Estimates from a network trained on simulations for possibly hypothetical materials (not first-principles results)

Calculations on tetragonal Au2PtAl (P4/mmm) with ML-r2SCAN yield a reflectivity at the dip of 47.2 %.